Machine-learning estimates for known or invented materials (not first-principles results):

Within ML-r2SCAN+rVV10 with HSE06 band edges, the point defect In_Cd in Ag₂CdSiTe₄ (I-42m) (remark: further charges may be stable) is found to have a (1+/0) level relative to the valence band maximum of 1.0 eV.

Within an ML model of the study of a defect (r2SCAN, against HSE06's band edges, with one trapped carrier's self-interaction removed), the point defect F_O in Cs₂SnO₂ (P-1) (remark: further charges may be stable) is found to have a formation energy of the defect with the Fermi level at mid-gap, under growth conditions that favour it of 0.9 eV.

Within ML-DFT (r2SCAN), Cs₅Rb₃BaTi₂O₉ (P-1) is found to have a formation energy from the elements of -2.2 eV atom⁻¹.

Within ML-DD-RSH-CAM, the point defect N_Te in OsTe₂ (Pnnm) (remark: further charges may be stable) is found to have a (0/1-) level relative to the valence band maximum of 0.6 eV.

amorphous As61La39 oxynitride with 27% N was studied in an ML model of a learned potential, where its mass density equals 5.1 g/cm^3.

Within ML-r2SCAN with HSE06 band edges, the point defect Al_Mg in Mg₂ZnS₃ (Cc) (remark: further charges may be stable) is found to have a (0/1-) level relative to the valence band maximum of 3.9 eV.

BaHBr (P4/mmm) was studied in ML-DFT (r2SCAN) (remark: without LO-TO splitting), where its highest-frequency Γ mode without LO–TO splitting equals 896 cm^-1.

AcWO₄ (C2/c) was studied in ML-r2SCAN+U, where its conduction-band effective mass equals 1.9 m0.

Within ML-r2SCAN on a learned potential's paths, N migration by the interstitial mechanism in BiLa2N2 (I4/mmm) (path: the easiest) is found to have an Em of 0.6 eV.

Within ML-hybrid DFT (HSE06), Ba₂InNbO₆(110) surface (Fm-3m) (from the bulk band edges) is found to have an ionisation energy of 7.1 eV.

(C4H6O4)(CH4N2S)2 (P-1) was studied in ML-r2SCAN+rVV10, where its elastic shear modulus equals 8 GPa.

Within ML-DFT (r2SCAN), LiPaPd₆ (Fm-3m) is found to have a bulk modulus B0 of 148 GPa.

Ta and Pb on each other's sites in Pb3Ta2Se8 (C2/m) (charge: 0) was studied in ML-r2SCAN+rVV10, where its energy required to interchange two atoms on nearby lattice sites equals 1.7 eV.

Within ML-r2SCAN+rVV10, a film of Cd₂GeAs₄(001) on PdTe₂(0001) (remark: this method failed a lab check) is found to have a W_sep of 0.6 J/m^2.

Within ML-r2SCAN+rVV10, Cs₅AgAl₂Bi₂N₂ (Cm) is found to have an elastic shear modulus of 8 GPa.

The point defect Pr_K in K₇Zn₃Si₄Te₅Se₉ (Cm) was studied in an ML model of the study of a defect (r2SCAN, against HSE06's band edges) (remark: further charges may be stable), where its formation energy of the defect with the Fermi level at mid-gap, under growth conditions that favour it equals 1.9 eV.

Within ML-DFT (r2SCAN), the (0001) surface of LaAlGa (P63/mmc) is found to have a work function φ of 2.2 eV.

Within ML-hybrid DFT (HSE06), Te vacancy in Ag2SnGeTe4 (I-42m) (remark: further charges may be stable) is found to have a (0/1-) level relative to the valence band maximum of 0.2 eV.

Within ML-DFT (r2SCAN), HgS (P6₃/mmc) is found to have an ωp of 1.9 eV.

Within ML-r2SCAN and r2SCAN+rVV10, ZnS₂O₆F₂ (P2₁/c) is found to have a low-frequency dielectric constant of 4.8.

Within ML-r2SCAN+U, Mg₅TiV₂O₈ (P1) is found to have an elastic shear modulus of 119 GPa.

Within ML-r2SCAN with HSE06 band edges, the point defect F_O in ZnAlVO₄ (Imma) (remark: further charges may be stable) is found to have a (1+/0) level relative to the valence band maximum of 2.5 eV.

Within ML-r2SCAN+rVV10, Sc₁₀InGeBi₄N (R-3m) is found to have a formation energy from the elements of -0.9 eV atom⁻¹.

the interface of In₀.₅Ga₀.₅As₀.₄₃₇₅P₀.₅₆₂₅ with InAs₀.₂₅P₀.₇₅ on GaAs(001) was studied in ML-HSE06+SOC (remark: this method failed a lab check), where its valence band step from InAs₀.₂₅P₀.₇₅ to In₀.₅Ga₀.₅As₀.₄₃₇₅P₀.₅₆₂₅ equals -0.1 eV.

Within an ML model of a learned potential, Ge-Se-Te-Si glass (24 at.% Se, 21 at.% Te and 11 at.% Si, balance Ge) is found to have a mass density of 4.6 g/cm^3.

Ti₄NbNi₅Sn₅ (I-43m) was studied in ML-DFT (r2SCAN), where its bulk modulus B0 equals 139 GPa.

Within ML-DFT (r2SCAN), Y₃Cu₄Zn₄(100) surface (P4₂/m) is found to have a surface energy σ of 1.3 J/m^2.

The neutral point defect Va_Mg in LaMgSiPS₆ (R3) (Mg-rich conditions) was studied in ML-DFT (r2SCAN), where its ΔEf equals 5.0 eV.

Within ML-DFT (r2SCAN), the neutral point defect Va_S in CuMg₁₂BS₁₄ (P1) (S-rich conditions) is found to have a ΔEf of 4.0 eV.

two-layer Ni(SH)₂ was studied in ML-r2SCAN+rVV10 (remark: this method failed a lab check), where its work of separation W_sep equals 0.44 J/m^2.

Within ML-DFT (r2SCAN), the Rh–Zr exchange defect in Zr₃Rh₂O (P4₁32) (charge: 0) is found to have an energy required to interchange two atoms on nearby lattice sites of 2.2 eV.

Within ML-DFT (r2SCAN), Ho₃CoC₄(001) surface (Immm) is found to have a work function φ of 2.2 eV.